Surrogate-model predictions

{"compound": "m-HfO2", "system": "Ag at a Hf site next to a Hf vacancy", "method": "surrogate HSE06", "remark": "shallow levels aren't counted", "ε(-6/-7) − E_V [eV]": 2.88}